Approximate values: calculated results with some random noise added.

Note that the approximate r²SCAN rigid work of separation for Ag3Sb on amorphous Al2O3 (remark: a learned potential made the glass) is about 0.6 J/m2.
For 1L-MoS2/1L-BiI3 (remark: this method failed a lab check: barrier for holes), the approximate r²SCAN+rVV10 with HSE06 band edges hole barrier from BiI3 into MoS2 is -0.65 eV.
The approximate r²SCAN+rVV10 with HSE06 band edges number for the p-type Schottky barrier height of Fm-3m Ir(100) on Pnma SrHfO3(101) (remark: this method failed a lab check: a barrier's change between two metals on one substrate) is 2.42 eV.
Approximate HSE06 predicts the metastable (2+/+) CTL below the CBM for a native O interstitial (O_i) in monoclinic ZrO2 (P21/c) to be about 4.31 eV.
Using approximate HSE06, we find that the ΔE (interface interstitial minus main interface site) for Na as an interstitial at the interface of Si0.5Ge0.5 on Si(110) (1.19×10¹⁴ per cm²) (remark: the alloy is an ordered stand-in) is 0.03 eV.
If you need the hole barrier from PbFI into SbI3 for 1L-SbI3/1L-PbFI (remark: this method failed a lab check: barrier for holes), approximate r²SCAN+rVV10 with HSE06 band edges gives about -0.37 eV.
[approximate r²SCAN] The minimum energy found with respect to the nearest pair for charge +1 and defect–defect distance 4.65 Å for a defect pair of a Mg substitutional on Sc and an O-site vacancy (Mg_Sc–V_O) in C-type Sc2O3 is about 0.75 eV.
As for a defect pair of a Ge substitutional on Si and an O interstitial defect (Ge_Si–O_i) in 4H-SiC (P63mc), the binding energy of the complex (p-type limit, EF = Ev, energy released on pairing) with approximate HSE06 comes out at about -0.5 eV.
Approximate r²SCAN energy barrier for three-dimensional migration for Ar interstitial migration in zincblende ZnTe (F-43m, q=0): 0.77 eV.
Property: partitioning energy (bulk Si0.75Ge0.25 minus bulk Si); system: the hydrogen interstitial defect at the interface formed by Si0.75Ge0.25 on the (001) face of silicon (2D concentration of 1.69×10¹⁴ atoms per cm²) (remark: the alloy is an ordered stand-in); approximate HSE06 value: 0.1 eV.
We consider vanadium migration by the interstitial mechanism in MgO (Fm-3m, rock-salt, charge +2, unpaired electrons: 3) (remark: In r2SCAN a form with the displaced host atom further from the guest, or the host further rearranged, lies up to 0.2 eV below the lowest compact form), for which the approximate r²SCAN energy barrier for three-dimensional migration is about 1.2 eV.
